Estimated by a model fitted to DFT

- PdSe₂ (001) (Pbca)/CuCrO₂ (11̄02) (R3̄m) junction: surrogate r²SCAN+rVV10 work of separation 0.7 J/m²
- InBi (102) (P4/nmm)/Mg (0001) (P6₃/mmc) junction: surrogate r²SCAN+rVV10 work of separation 0.8 J/m²
- YbSi₂ (112̄0) (P6/mmm)/WC (101̄0) (P6̄m2) junction: surrogate r²SCAN+rVV10 work of separation 2.8 J/m²
- P63/mcm Hf5Ge3(10-10) on P4/mbm Nb3Si2(110): surrogate r²SCAN+rVV10 work of separation 4.2 J/m²
- Cu₂GeTe₃ (010) (Imm2)/Nb₂Se (100) (C2/m) junction: surrogate r²SCAN+rVV10 work of separation 1.2 J/m²
- Pt (100) (Fm3̄m)/YOF (0001) (R3̄m) junction: surrogate r²SCAN+rVV10 (remark: this method failed a lab check: work of separation) work of separation 0.5 J/m²
- MnIr (101) (P4/mmm)/LaRh₂ (110) (Fd3̄m) junction: surrogate r²SCAN+rVV10 work of separation 3.5 J/m²
- Pm-3m NbRh3(110) on Im-3m Mo(111): surrogate r²SCAN+rVV10 work of separation 5.4 J/m²
- SrZnO₂ (001) (Pnma)/MgNb₂O₆ (100) (Pbcn) junction: surrogate r²SCAN+rVV10 work of separation 1.7 J/m²
- Ac₂O₃ (0001) (P3̄m1)/Mg₃Sb₂ (0001) (P3̄m1) junction: surrogate r²SCAN+rVV10 work of separation 1.1 J/m²
- Tc (101̄1) (P6₃/mmc)/Sr₂TiO₄ (001) (I4/mmm) junction: surrogate r²SCAN+rVV10 (remark: this method failed a lab check: work of separation) work of separation 1.3 J/m²
- Bi (011̄2) (R3̄m)/Bi₂Ru₂O₇ (100) (Fd3̄m) junction: surrogate r²SCAN+rVV10 work of separation 1.1 J/m²
- Ag (100) (Fm3̄m)/ZrCoBi (110) (F4̄3m) junction: surrogate r²SCAN+rVV10 (remark: this method failed a lab check: work of separation) work of separation 1.9 J/m²
- AgMg(110) on W-ended WC(0001) (tungsten carbide structure): surrogate r²SCAN+rVV10 (remark: this method has passed no lab check, and failed one on pairs that react) work of separation 3.1 J/m²
- Pt (111) (Fm3̄m)/Li₂AgSb (110) (F4̄3m) junction: surrogate r²SCAN+rVV10 (remark: this method failed a lab check: work of separation) work of separation 2.7 J/m²
- NdZn (100) (Pm3̄m)/ZnS (110) (F4̄3m) junction: surrogate r²SCAN+rVV10 (remark: this method failed a lab check: work of separation) work of separation 2 J/m²
- Cu₃TaSe₄ (100) (P4̄3m)/LiCoO₂ (101̄4) (R3̄m) junction: surrogate r²SCAN+rVV10 work of separation 0.8 J/m²
- SiC (110) (F4̄3m)/BaSiO₃ (001) (P2₁2₁2₁) junction: surrogate r²SCAN+rVV10 work of separation 1.3 J/m²
- NbAu₂ (112̄0) (P6/mmm)/Ni₃N (0001) (P6₃22) junction: surrogate r²SCAN+rVV10 work of separation 4.2 J/m²
- ZnGa₂O₄ (100) (Fd3̄m)/ZnIn₂Se₄ (100) (I4̄) junction: surrogate r²SCAN+rVV10 work of separation 0.9 J/m²
- Ir (110) (Fm3̄m)/Co₂FeSi (111) (Fm3̄m) junction: surrogate r²SCAN+rVV10 work of separation 5.5 J/m²
- MgAu (100) (Pm3̄m)/CaPtO₃ (010) (Cmcm) junction: surrogate r²SCAN+rVV10 (remark: this method failed a lab check: work of separation) work of separation 4.8 J/m²
- SrMoO₄ (001) (I4₁/a)/CaMoO₄ (001) (I4₁/a) junction: surrogate r²SCAN+rVV10 work of separation 1.4 J/m²
- Ti₂Se (010) (Pnnm)/TaP (101) (I4₁md) junction: surrogate r²SCAN+rVV10 work of separation 3.9 J/m²
- Pm-3m TbHg(111) on F-43m SiC(100): surrogate r²SCAN+rVV10 (remark: this method failed a lab check: work of separation) work of separation 4.1 J/m²
- KSmS₂ (101̄4) (R3̄m)/CuI (110) (F4̄3m) junction: surrogate r²SCAN+rVV10 work of separation 0.6 J/m²
- Pd₂Si (101̄0) (P6̄2m)/ScSi (111) (Cmcm) junction: surrogate r²SCAN+rVV10 work of separation 2.9 J/m²
- Ga₂O₃ (0001) (R3̄c)/CaCO₃ (0001) (R3̄c) junction: surrogate r²SCAN+rVV10 work of separation 1.3 J/m²
- Cu₃TaSe₄ (110) (P4̄3m)/CuGaSe₂ (110) (I4̄2d) junction: surrogate r²SCAN+rVV10 work of separation 0.6 J/m²
- Rh (001)/LaInO₃ (001) (orthorhombic perovskite type) stack: surrogate r²SCAN+rVV10 (remark: this method failed a lab check: a work of adhesion's change between two substrates) work of separation 2.2 J/m²
- ZrTe₃ (101̄) (P2₁/m)/FeCo (110) (Pm3̄m) junction: surrogate r²SCAN+rVV10 work of separation 2.1 J/m²
- Co₂FeAl (110) (Fm3̄m)/SnO (001) (P4/nmm) junction: surrogate r²SCAN+rVV10 (remark: this method failed a lab check: work of separation) work of separation 1.8 J/m²